# Properties predicted by machine learning for real and hypothetical materials

ML-r²SCAN+rVV10 run on (111) Ba₆AlIn₂P₅S₁₇ surface (Pnma) finished: valence band maximum below the vacuum level = 4.60 eV
ML-r2SCAN meta-GGA run on zinc zirconium oxide glass (Zn₀.₇₆Zr₀.₂₄O₁.₂₄) (remark: a learned potential made the glass) finished: ε(0) = 16.2